Al in Au at 600 K
functional: ML-r²SCAN
grain boundary segregation free energy: -0.3 eV

gold containing dissolved tin at 750 kelvin
functional: ML-r²SCAN
grain boundary segregation free energy: -0.3 eV

iridium containing dissolved strontium at 800 kelvin
functional: ML-r²SCAN
grain boundary segregation free energy: -2.3 eV

Sn in Cu at 400 K
functional: ML-r²SCAN
grain boundary segregation free energy: -0.6 eV

gold containing dissolved bromine at 550 kelvin
functional: ML-r²SCAN
grain boundary segregation free energy: -0.6 eV

Mn in Ti at 700 K
functional: ML-r²SCAN
grain boundary segregation free energy: -0.2 eV

cobalt containing dissolved strontium at 550 kelvin
functional: ML-r²SCAN
grain boundary segregation free energy: -2.0 eV

platinum containing dissolved vanadium at 600 kelvin
functional: ML-r²SCAN
grain boundary segregation free energy: 0.0 eV

titanium containing dissolved zirconium at 600 kelvin
functional: ML-r²SCAN
grain boundary segregation free energy: -0.2 eV

Sn in Ti at 850 K
functional: ML-r²SCAN
grain boundary segregation free energy: -0.2 eV

nickel containing dissolved nitrogen at 600 kelvin
functional: ML-r²SCAN
grain boundary segregation free energy: -0.9 eV

copper containing dissolved cadmium at 900 kelvin
functional: ML-r²SCAN
grain boundary segregation free energy: -0.5 eV

rhodium containing dissolved molybdenum at 600 kelvin
functional: ML-r²SCAN
grain boundary segregation free energy: -0.2 eV

silver containing dissolved lead at 850 kelvin
functional: ML-r²SCAN
grain boundary segregation free energy: -0.3 eV

titanium containing dissolved bismuth at 750 kelvin
functional: ML-r²SCAN
grain boundary segregation free energy: -0.4 eV

ruthenium containing dissolved sodium at 700 kelvin
functional: ML-r²SCAN
grain boundary segregation free energy: -0.9 eV

Tl in Cu at 750 K
functional: ML-r²SCAN
grain boundary segregation free energy: -0.7 eV

rhodium containing dissolved titanium at 500 kelvin
functional: ML-r²SCAN
grain boundary segregation free energy: -0.2 eV

silver containing dissolved oxygen at 600 kelvin
functional: ML-r²SCAN
grain boundary segregation free energy: -0.4 eV

iridium containing dissolved fluorine at 750 kelvin
functional: ML-r²SCAN
grain boundary segregation free energy: -1.5 eV

aluminum containing dissolved chlorine at 400 kelvin
functional: ML-r²SCAN
grain boundary segregation free energy: -1.4 eV

iridium containing dissolved magnesium at 500 kelvin
functional: ML-r²SCAN
grain boundary segregation free energy: -0.4 eV

aluminum containing dissolved carbon at 700 kelvin
functional: ML-r²SCAN
grain boundary segregation free energy: -0.5 eV

palladium containing dissolved gallium at 850 kelvin
functional: ML-r²SCAN
grain boundary segregation free energy: -0.2 eV

O in Al at 550 K
functional: ML-r²SCAN
grain boundary segregation free energy: -0.3 eV

Nb in Ru at 500 K
functional: ML-r²SCAN
grain boundary segregation free energy: -0.3 eV

aluminum containing dissolved rhodium at 500 kelvin
functional: ML-r²SCAN
grain boundary segregation free energy: -0.5 eV

Y-doped hcp-Co at 600 K
functional: ML-r²SCAN
grain boundary segregation free energy: -1.4 eV

Ti in Cu at 600 K
functional: ML-r²SCAN
grain boundary segregation free energy: -0.4 eV

copper containing dissolved technetium at 850 kelvin
functional: ML-r²SCAN
grain boundary segregation free energy: -0.3 eV

tantalum containing dissolved thallium at 450 kelvin
functional: ML-r²SCAN
grain boundary segregation free energy: -0.5 eV

aluminum containing dissolved magnesium at 550 kelvin
functional: ML-r²SCAN
grain boundary segregation free energy: -0.3 eV